Note: every value here is a machine-learned estimate of the named method's result; none was calculated or measured. Some random noise has been added.

ML-r2SCAN | the Ir(111)/ruthenium diboride-type OsB2(110) interface after the addition of an amount of C equivalent to 1/4 ML (remark: not checked against measurements) | relaxed work of separation (impurity left on the energetically preferred surface) | 2.4 J/m2
With ML-r2SCAN+rVV10, the relaxed work of separation (cost per unit area of detaching the film, with the impurity on the more favourable face) for Ti(0001) deposited over F at an areal density of 7.0 nm^-2 on rutile-type SnO2(110) (remark: this method failed a lab check: a work of adhesion's change between two substrates) is about 4.8 J/m².
Property: work of adhesion (energy per area to part the interface into relaxed surfaces, leaving the impurity where the energy is lower); system: a layer of Co(0001) on a substrate of Pt-ended PtCoO2(0001) (delafossite structure) with 2.1e14 F atoms per square centimetre sandwiched between them (remark: this method has passed no lab check, and failed one on pairs that react); ML-r2SCAN+rVV10 value: about 4.4 J/m2.
In the case of Nb(110)/PtCoO2(01-12) (delafossite structure) with Mn at a dose of 4.3e14 cm^-2 between film and substrate (remark: not checked against measurements), the work of adhesion (energy per area to part the interface into relaxed surfaces, leaving the impurity where the energy is lower) from ML-r2SCAN is 3.6 J/m2.
Going by ML-r2SCAN+rVV10, the impurity-modified work of separation for TaN(001) (rock salt structure) covered first with H at a dose of 5.2e14 cm^-2 and then with CuZn(110) (remark: this method has passed no lab check, and failed one on pairs that react) should be 1.81 J/m2.
Checked the ML-r2SCAN+rVV10 impurity-modified work of separation for the interface between Sn(100) and ZrO2(001) (tetragonal zirconia structure) containing 4.2e14 B atoms per square centimetre (remark: this method failed a lab check: a work of adhesion's change between two substrates) and got about 0.5 J/m².
The relaxed work of separation that ML-r2SCAN assigns to an overlayer of Pb(111) on β-YF3-type YF3(111) with 3.4e14 Cl atoms per square centimetre at the buried interface (remark: not checked against measurements) is 0.26 J/m².
For reference, the ML-r2SCAN work of adhesion (energy per area to part the interface into relaxed surfaces, leaving the impurity where the energy is lower) for a layer of Fe(110) on a substrate of delafossite-type PtCoO2(11-20) with S at 0.69 monolayer coverage sandwiched between them (remark: not checked against measurements) is 0.8 J/m².
Within the ML-r2SCAN+rVV10 approximation, the work of adhesion (energy per area to part the interface into relaxed surfaces, leaving the impurity where the energy is lower) for the TiN(001)/rock salt-type TaN(001) interface after the addition of an amount of S equivalent to 0.44 ML (remark: this method has passed no lab check, and failed one on pairs that react) takes the value 1.78 J/m2.
For Sn(100) bonded to rock salt-type ZrN(001) with 5.7e14 atoms/cm² of B in between (remark: this method has passed no lab check, and failed one on pairs that react), the work of separation after relaxation at the ML-r2SCAN+rVV10 level of theory is 1.54 J/m2.
